Output of a DFT surrogate (not calculations).

When ZrTiS4 (space group #10) is calculated with ML-r2SCAN+rVV10, the average sound speed v_avg is 3.11 km s⁻¹.
When TiAs4PdW2O18 (space group #11) (absolute temperature 300 K) is calculated with ML-r2SCAN+U, the median vg of heat-carrying phonons is 2.29 km s⁻¹.
We ran ML-r2SCAN+rVV10 on CsMn(AsO3)Cl2 (space group #14) and found that its predicted band gap volume deformation potential is 0.39 eV.
We ran ML-r2SCAN on Al10ZnCoSi2 (space group #160) and found that its N(EF) is 0.265 per eV per atom.
We ran ML-r2SCAN on Ta3GaNi7B3 (space group #139) and found that its single-crystal elastic constant C13 is 194 GPa.
When C22H26O6S (space group #38) is calculated with ML-r2SCAN, the ionic dielectric constant is 0.77.
We ran ML-r2SCAN on Tm2Ni21Ir6 (space group #225) and found that its interband ε2 at 1.5 eV is 32.3.
When LiV(HAsO4)(AsO4) (space group Pc) is calculated with ML-r2SCAN+U, the ferromagnetic stabilization energy relative to the lowest competing magnetic order is -1 meV per magnetic atom.